Surrogate-model predictions

## hexagonal WN(0001)/cubic MgPd(111) interface
ML-predicted r2SCAN+rVV10 results
work of separation (WoS): 3.87 J/m^2